Machine-learning estimates, not calculations

{"compound": "zinc-blende ZnSe", "space_group": "F-43m", "system": "Sn on the Zn sublattice and N occupying one Se site on neighbouring sites", "method": "ML-predicted HSE06", "remark": "shallow levels aren't counted", "ε(+1/-1) above the valence band maximum [eV]": 1.98}
{"compound": "4H-SiC", "system": "N_Si–V_Si pair with charge 0", "method": "ML-estimated r2SCAN", "long-range migration barrier [eV]": 6.61}
{"compound": "β-Si3N4", "space_group": "P63/m", "system": "Zr substituting for Si directly beside one P atom in place of a host N atom", "method": "surrogate HSE06", "energy gain upon P_N(+1) + Zr_Si(0) → P_N–Zr_Si(+1) [eV]": 0.25}
{"compound": "Cu2O", "system": "Ti in interstitial configuration with charge +4, cuprite", "method": "ML-predicted r2SCAN", "long-range migration barrier [eV]": 0.9}
{"compound": "baddeleyite-type HfO2", "system": "Ti on Hf's site next to interstitial H", "method": "ML-estimated HSE06", "binding energy of the -2 complex [eV]": -0.1}
{"compound": "beta-Ga2O3", "space_group": "C2/m", "system": "Sc substituting for Ga as a nearest neighbour of Br substituting for O", "method": "ML-predicted HSE06", "binding energy in the neutral charge state [eV]": -0.11}
{"compound": "wurtzite ZnO", "system": "Zr_Zn substitutional defect and Ag occupying one Zn site on neighbouring sites", "method": "ML-HSE06", "defect-pair binding energy for Ag_Zn(-1) + Zr_Zn(+2) → Ag_Zn–Zr_Zn(+1) [eV]": 1.06}
{"compound": "LiTaO3", "space_group": "R3c", "system": "Ga migration by the interstitial mechanism, rhombohedral, charge +3", "method": "ML-r2SCAN", "diffusion barrier [eV]": 1.82}
{"compound": "C", "space_group": "Fd-3m", "system": "Bi on C's site next to Mg on C's site", "method": "ML-predicted HSE06", "energy gain upon Bi_C(+1) + Mg_C(-2) → Bi_C–Mg_C(-1) [eV]": 4.34}
{"compound": "In2O3", "system": "H_int(+1), bixbyite", "method": "surrogate r2SCAN", "diffusion barrier [eV]": 0.84}
{"compound": "rhombohedral LaAlO3", "system": "nearest-neighbour configuration of Lu occupying one Al site and S at a site normally held by O", "method": "ML-predicted HSE06", "binding energy (positive if they attract) (between neutral defects) [eV]": 0.12}
{"compound": "silicon", "system": "Be atom at an interstitial site next to an extra, interstitial Mn atom", "method": "surrogate HSE06", "remark": "shallow levels aren't counted", "+2/+1 thermodynamic level below the CBM [eV]": 1.01}
{"compound": "wurtzite BeO", "system": "complex of sulfur replacing an oxygen atom and the beryllium vacancy", "method": "estimated HSE06", "remark": "shallow levels aren't counted", "charge transition level (+1/0) below the conduction band minimum [eV]": 7.69}
{"compound": "α-Al2O3", "system": "lanthanum in place of one aluminum atom next to a Cu_i interstitial", "method": "ML-predicted HSE06", "remark": "shallow levels aren't counted", "+1/-1 level, VBM-referenced [eV]": 7.01}
{"compound": "InGaZnO4", "space_group": "P2/m", "system": "interstitial W diffusion, ordered crystalline, charge +2", "method": "ML-predicted HSE06", "hopping barrier for long-range diffusion [eV]": 1.31}
{"compound": "ZrO2", "space_group": "P21/c", "system": "interstitial N diffusion, monoclinic, charge +1", "method": "ML-estimated r2SCAN", "energy barrier for diffusion (excluding formation) [eV]": 2.32}